formula & space group & functional & surface energy per unit area [J m⁻²] \\
\hline
YSc3Fe (111) surface & Pm-3m & ML-DFT (r2SCAN) & 1.20 \\
BaDyNb2O3N3 (11-1) surface & Pc & ML-DFT (r2SCAN) & 1.27 \\